Predictions of a model fitted to DFT.

When non-crystalline GaTeSe (atomic ratio Ga:Te:Se = 57:18:25) is calculated with ML-r²SCAN (remark: a learned potential made the glass), the static dielectric constant is 16.1.